# Values estimated by a neural network

| Formula | Symmetry | Method | Interband part of Im ε(ω) at a photon energy of 3 eV |
|---|---|---|---|
| Be₂Hg | Pnma, No. 62 | ML-r2SCAN | 17.8 |